Values estimated by a neural network.

Compound  Symmetry  Method  Fröhlich coupling constant α for electrons
BaCaZnN2  I4mm  ML-r²SCAN  1.91